## Ta2C(0001)/CuBSe2(101)
ML-r2SCAN+rVV10 results
remark: this method failed a lab check
work of separation: 2.9 J/m²

## Pt2SnS6 in C2/m, #12, H_{i}
ML-HSE06 results
remark: further charges may be stable
transition level above valence band (0/-1): 1.7 eV

## CsV3O6(SeO3)2 in P63
ML-r2SCAN results
hole mass: 6 m_e

## Ag5SbSe4 in Immm, #71, silver–antimony anti-site defect pair, charge: 0
ML-r2SCAN+rVV10 results
energy to exchange two nearby atoms: 0.1 eV